Surrogate-model predictions for real and hypothetical materials (not calculations)

hexagonal Ta$_{3}$Zr$_{3}$PtSn$_{2}$ (P-62m, No. 189) / ML-r2SCAN / lowest plasmon: 18 eV
hexagonal Li$_{2}$TiZn$_{6}$ (P6/mmm, No. 191) / ML-r2SCAN / lowest plasmon: 13 eV
monoclinic Yb$_{4}$BBr$_{3}$Cl$_{2}$ (C2/m, No. 12) / ML-r2SCAN / lowest plasmon: 11 eV
Lu2Pd (P63/mmc) / ML-r2SCAN / lowest plasmon: 12 eV
hexagonal NbMoAlAg (P6$_{3}$mc, No. 186) / ML-r2SCAN / lowest plasmon: 17 eV
hexagonal La$_{2}$PtAl$_{3}$ (P6$_{3}$/mmc, No. 194) / ML-r2SCAN / lowest plasmon: 14 eV
CaZnGa6Sn3Rh (P4mm) / ML-r2SCAN / lowest plasmon: 14 eV
rhombohedral FeNi$_{3}$Ge$_{4}$ (R3, No. 146) / ML-r2SCAN / lowest plasmon: 19 eV
Sr5In5Sn (P-6m2) / ML-r2SCAN / lowest plasmon: 11 eV
rhombohedral Hf$_{2}$Mg$_{4}$Al$_{3}$Zn$_{3}$Cu$_{6}$ (R-3m, No. 166) / ML-r2SCAN / lowest plasmon: 14 eV
hexagonal Zr$_{2}$PC (P6$_{3}$/mmc, No. 194) / ML-r2SCAN / lowest plasmon: 19 eV
orthorhombic Pd$_{3}$Cu$_{2}$Ge$_{3}$ (Cmcm, No. 63) / ML-r2SCAN / lowest plasmon: 16 eV
tetragonal La$_{2}$Ir$_{4}$As$_{3}$Bi (P-4m2, No. 115) / ML-r2SCAN / lowest plasmon: 16 eV
monoclinic MnSn$_{14}$Ir$_{14}$ (C2/m, No. 12) / ML-r2SCAN / lowest plasmon: 18 eV
orthorhombic Zr$_{3}$BiO (Cmcm, No. 63) / ML-r2SCAN / lowest plasmon: 17 eV
La2RuSc (Pmc21) / ML-r2SCAN / lowest plasmon: 11 eV
monoclinic In$_{6}$GaGe$_{2}$ (C2/m, No. 12) / ML-r2SCAN+rVV10 / lowest plasmon: 12 eV
tetragonal Tb$_{2}$Pd$_{2}$Si (P4/mbm, No. 127) / ML-r2SCAN / lowest plasmon: 14 eV
Sc4Cu4BiAs2 (P4/mbm) / ML-r2SCAN / lowest plasmon: 16 eV
cubic LiAu$_{4}$Sn$_{7}$ (P-43m, No. 215) / ML-r2SCAN / lowest plasmon: 13 eV
monoclinic LiLa$_{4}$Te$_{2}$Ru$_{2}$ (C2/m, No. 12) / ML-r2SCAN / lowest plasmon: 12 eV
tetragonal Y$_{5}$Ni$_{4}$In (P4/mmm, No. 123) / ML-r2SCAN / lowest plasmon: 12 eV
tetragonal VAlGa$_{2}$ (P4/mmm, No. 123) / ML-r2SCAN / lowest plasmon: 17 eV
monoclinic Ba$_{2}$Sr$_{9}$Ag$_{5}$Pd$_{2}$ (P2$_{1}$/c, No. 14) / ML-r2SCAN / lowest plasmon: 7 eV